Crystal & Symmetry & System & Method & Remark & Result \\
\hline
GaMo$_3$ & Pm$\bar{3}$n, #223 & vacancy-mediated Mo self-diffusion, path: the easiest & ML-r²SCAN on a learned potential's paths & - & E$_{mig}$ 1.6 eV \\
Be$_6$MoV & I4mm, #107 & - & ML-r2SCAN & - & plasma energy 3.3 eV \\
Hf$_4$KN$_5$ & R$\bar{3}$m, #166 & - & ML-r2SCAN & - & plasma energy 4.1 eV \\
H-terminated diamond(001)–TiGa$_3$ interface & - & - & ML-r2SCAN & - & interfacial energy σ 1.5 J/m2 \\
In$_2$Te$_5$ in bilayer form & - & - & ML-r²SCAN+rVV10 & this method failed a lab check & W$_{sep}$ 0.28 J/m2 \\
4H-SiC(0001)–LaS interface & - & - & ML-r²SCAN with HSE06 band edges & this method failed a lab check & n-type SBH 0.9 eV \\
Rb2Ba3Sr2F12 & R-3m & (10-11) surface & ML-r²SCAN+rVV10 & - & specific surface energy 0.5 J/m2 \\
amorphous Te-Se-Ge (26 at.% Se and 16 at.% Ge, balance Te) & - & - & ML-r²SCAN+rVV10 & a learned potential made the glass & E$_{form}$ 0.0 eV atom⁻¹ \\
Cd$_2$O$_8$SnTi$_2$ & C2/m, #12 & - & ML-r2SCAN & - & enthalpy of formation -2.3 eV atom⁻¹ \\
C11H17NO5 & P21 & - & ML-r²SCAN+rVV10 & - & electron effective mass 9 m_0 \\
Se$_4$TaTi$_2$(001) slab & C2/m, #12 & - & ML-r2SCAN & - & specific surface energy 0.5 J/m2 \\
PtAs$_2$(100) on a Cu$_3$VSe$_4$(110) substrate & - & - & ML-r²SCAN+rVV10 with HSE06 band edges & - & valence band discontinuity ΔE$_v$ (positive if higher in PtAs$_2$) 0.2 eV \\
amorphous tantalum yttrium oxide (Y/(Ta+Y) = 0.28) & - & - & ML-r²SCAN+rVV10 & a learned potential made the glass & mass density 7.3 g/cm^3 \\
carbon (C) & P6$_3$/mmc, #194 & dilute limit of Sr doping & ML-r²SCAN+rVV10 & - & impurity solution energy relative to its pure element 7.5 eV \\
TcFeSi & P3m1 & - & ML-r2SCAN & - & estimated energy band gap 0.0 eV \\
Pt(111)/MoO$_2$($\bar{1}$01) interface & - & - & ML-r²SCAN+rVV10 & this method failed a lab check & ideal work of separation 1.3 J/m2 \\
H$_{12}$IrNaRuY$_2$ & R3m, #160 & - & ML-G0W0 with spin-orbit coupling & - & estimated energy band gap 4.0 eV \\
In$_2$AsP(001)–CuGa$_2$ interface & - & - & ML-r2SCAN & - & interfacial energy σ 0.6 J/m2 \\
HgS$_3$Te & R3c, #161 & - & ML-HSE06 & - & estimated energy band gap 2.0 eV \\
manganese gallium nitride (Mn$_3$GaN) & R$\bar{3}$m, #166 & (20$\bar{2}$5) facet & ML-PBEsol & - & specific surface energy 2.1 J/m2 \\
R-3m KLaO2(10-14) on F-43m GaAs(100), fit 2 & - & - & ML-r²SCAN+rVV10 with HSE06 band edges & - & valence band discontinuity ΔE$_v$ (positive if higher in KLaO$_2$) -2.7 eV \\
BaBiNi & F$\bar{4}$3m, #216 & neutral V$_\text{Bi}$, Bi-rich & ML-r²SCAN+rVV10 & - & E$_{form}$ 2.2 eV \\
PdCu4Ge & C2/m & (100) surface & ML-r2SCAN & - & workfunction 4.7 eV \\
InIrS & Pmn21 & - & ML-r2SCAN & - & shear modulus μ 66 GPa \\